Rough figures, taken from calculations and perturbed at random

Within approximate HSE06, the 1NN complex of Mg occupying one Si site with the H_i defect in 4H-SiC is found to have a defect-pair binding energy for Mg_Si(-2) + H_i(+1) → Mg_Si–H_i(-1) of 2.51 eV.

A complex of the W_In substitutional defect and a vacancy left by a missing Zn atom at nearest-neighbour separation in InGaZnO4 in P2/m (an ordered alloy) was studied in approximate HSE06, where its binding energy of the pair in charge state 0 equals 1.58 eV.